crystal & symmetry & case & method & remark & result \\
\hline
NaCuAl2S4 & I-42m & neutral S vacancy, S-rich & ML-r2SCAN meta-GGA & - & E$_{form}$ 3.61 eV \\
Ba$_{2}$MgBr$_{6}$(10$\bar{2}$) surface & P2$_{1}$/c & - & ML-r2SCAN+rVV10 & - & VBM depth below vacuum 6.91 eV \\
bilayer of GePSe$_{3}$ & - & - & ML-r2SCAN+rVV10 & this method failed a lab check & work of adhesion (W$_{ad}$) 0.267 J/m2 \\
Bi$_{6}$MoO$_{12}$ & R$\bar{3}$ & - & ML-r2SCAN+rVV10 & without LO-TO splitting & highest Γ-point phonon frequency 773 cm⁻¹ \\
V3B2 on CdSe(0001) & - & - & ML-r2SCAN meta-GGA & - & γ$_{int}$ 1.19 J/m2 \\
BaGe8Te16 & P-1 & - & ML-HSE06 hybrid DFT & - & high-frequency dielectric constant 11.1 \\
Ir3Ti on amorphous HfO2 with 4.5 O/nm² between them & - & - & ML-r2SCAN meta-GGA & a learned potential made the glass & unrelaxed work of adhesion 3.40 J/m2 \\
(Ho,V)O$_{x}$-inserted amorphous SiO$_{2}$/HfO$_{2}$ (inserted cations: 75% Ho, 25% V) & - & - & ML-r2SCAN meta-GGA & a learned potential made the glass; this method failed a lab check; the HfO2 is largely crystalline & threshold voltage shift -0.262 V \\